Surrogate-model predictions

ML-predicted r2SCAN+rVV10 predicts that Pm-3m Cu3Au(110) on Pm-3m Sr3SnO(100) has a work of separation of 2.09 J/m². ML-predicted r2SCAN+rVV10 predicts that Cu3Au(111) on IrO2(100) (rutile type) (remark: this method has passed no lab check, and failed one on pairs that react) has a work of separation of 2.28 J/m². ML-predicted r2SCAN+rVV10 gives monoclinic Co2Al9(101) deposited on hexagonal Mg(0001) a work of separation of 2.04 J/m². ML-predicted r2SCAN+rVV10 gives orthorhombic CaSO4(001) deposited on xenotime TbPO4(100) a work of separation of 0.92 J/m². ML-predicted r2SCAN+rVV10 predicts that cubic RuAl(110) deposited on monoclinic ScTaO4(110) (remark: this method failed a lab check: work of separation) has a work of separation of 1.3 J/m². ML-predicted r2SCAN+rVV10 predicts that fcc Ni(100) deposited on rhombohedral RbDyS2(10-11) (remark: this method failed a lab check: work of separation) has a work of separation of 1.39 J/m². ML-predicted r2SCAN+rVV10 gives C15 ZrW2(111) deposited on hexagonal Pd2Si(11-21) a work of separation of 4.4 J/m². ML-predicted r2SCAN+rVV10 gives orthorhombic CaCl2(010) deposited on hexagonal WS2(0001) a work of separation of 0.15 J/m². ML-predicted r2SCAN+rVV10 gives rhombohedral RbNdS2(10-11) deposited on monoclinic PaOBr3(10-1) a work of separation of 0.4 J/m². ML-predicted r2SCAN+rVV10 gives cubic Ir(111) deposited on tetragonal CuInSe2(110) (remark: this method failed a lab check: work of separation) a work of separation of 1.95 J/m². ML-predicted r2SCAN+rVV10 gives cubic Ir(110) deposited on tetragonal Pt3Ge(101) a work of separation of 4.21 J/m². ML-predicted r2SCAN+rVV10 gives P42/mnm TaO2(110) on Fd-3m YPt2(111) a work of separation of 2.61 J/m².